Output of a DFT surrogate for real and hypothetical materials (not first-principles results).

With ML-r2SCAN shifted to the HSE06 gap, we obtain for Sr2Ca6Sn3Ge (space group Ibam) a long-wavelength refractive index of 3.80.